{"formula": "C12H16AgClP4O6", "sg": "#114", "xc": "ML-HSE06", "predicted energy band gap [eV]": 5.14}